These calculated values have been blurred a little, so none is exact

Calculations on a vacancy on the selenium site beside aluminum in place of one zinc atom in zinc-blende ZnSe [F-43m] with approximate HSE06 (remark: the host may rearrange around Al_Zn–v_Se(0)) yield a binding energy (positive if they attract) (between neutral defects) of 0 eV.

Calculations on interstitial S atoms carrying total charge +2 in monoclinic HfO2 with approximate r2SCAN yield a migration barrier (within the (1 0 0) plane) of 2.5 eV.

Calculations on Zn on the In sublattice next to the Al-on-In substitution in bixbyite In2O3 with approximate HSE06 yield a neutral-state association energy of 0.01 eV.

With approximate HSE06, we obtain for Sb replacing a Si atom next to a Te_Si substitution in diamond cubic Si [Fd-3m] an energy of the +2/+1 transition above the valence band top of 0.44 eV.

With approximate HSE06, we obtain for the Re_Mo-V_Mo pair in 2H-MoS2 [P63/mmc] a CBM-referenced depth of ε(-1/-2) of 0.65 eV.

Calculations on a Mg atom occupying an Al site paired with a V_Al vacancy in rhombohedral LaAlO3 with approximate HSE06 (remark: the host may rearrange around Mg_Al–v_Al(0)) yield a binding energy with pair and constituents neutral of 1.75 eV.

With approximate HSE06, we obtain for the nearest-neighbour pair of Ga on the Al sublattice and the Mg-on-Al substitution in alpha-Al2O3 [R-3c] a E_B (neutral) of 0.27 eV.

With approximate HSE06, we obtain for an interstitial F atom adjacent to a single C atom replacing O in α-quartz SiO2 [P3221] (remark: C_O–F_i can rearrange into a lower defect; F_i can rearrange into a lower defect) a binding energy of the neutral pair of 4.01 eV.